Output of a DFT surrogate.

| Crystal | Functional | Remark | Predicted optical gap E_opt from Tauc extrapolation [eV] |
|---|---|---|---|
| a-SiAlOxNy (Si:Al = 92:8, O:N = 38:62) | ML-r2SCAN with HSE06's shift | a learned potential made the glass; this method failed a lab check | 5.0 |
| a-W0.15Te0.85 | ML-r2SCAN with HSE06's shift | a learned potential made the glass; this method failed a lab check | 0.8 |
| a-Zr0.67Al0.14Si0.11Ti0.08O1.93 | ML-r2SCAN with HSE06's shift | a learned potential made the glass; this method failed a lab check | 4.6 |
| a-Sn0.51Ge0.21In0.2Al0.08O1.86 | ML-r2SCAN with HSE06's shift | a learned potential made the glass; this method failed a lab check | 2.5 |
| a-Ag0.16As0.33S0.51 | ML-r2SCAN with HSE06's shift | a learned potential made the glass; this method failed a lab check | 1.5 |
| a-La0.88Zr0.12O1.56 | ML-r2SCAN with HSE06's shift | a learned potential made the glass; this method failed a lab check | 5.0 |
| a-Ta0.62Al0.3Ti0.08O2.16 | ML-r2SCAN with HSE06's shift | a learned potential made the glass; this method failed a lab check | 4.6 |
| amorphous Hf79Mg21 oxynitride with 15% N | ML-r2SCAN with HSE06's shift | a learned potential made the glass; this method failed a lab check | 4.2 |
| amorphous Mg35Al35Li30 oxide | ML-r2SCAN with HSE06's shift | a learned potential made the glass; this method failed a lab check | 4.9 |
| a-Si0.76W0.24O2.24 | ML-r2SCAN with HSE06's shift | a learned potential made the glass; this method failed a lab check | 4.6 |
| a-La0.45Ta0.28Hf0.27O1.915 | ML-r2SCAN with HSE06's shift | a learned potential made the glass; this method failed a lab check | 5.1 |
| amorphous Na41Si38Al21 oxide | ML-r2SCAN with HSE06's shift | a learned potential made the glass; this method failed a lab check | 5.6 |
| a-Si0.76Hf0.24O2 | ML-r2SCAN with HSE06's shift | a learned potential made the glass; this method failed a lab check | 6.4 |
| a-Si0.65Nb0.35O2.175 | ML-r2SCAN with HSE06's shift | a learned potential made the glass; this method failed a lab check | 4.8 |
| amorphous Ge36Se54Te10 | ML-r2SCAN with HSE06's shift | a learned potential made the glass; this method failed a lab check | 1.2 |
| a-Sb0.19Se0.32S0.49 | ML-r2SCAN with HSE06's shift | a learned potential made the glass; this method failed a lab check | 1.5 |